Machine-learning estimates, not calculations

1. Im-3m Na(110) on Fm-3m TaN(100): ML-predicted r2SCAN+rVV10 ideal work of separation 0.7 J/m²
2. TiAl(001)/LaPb3(100): ML-predicted r2SCAN+rVV10 ideal work of separation 2.6 J/m²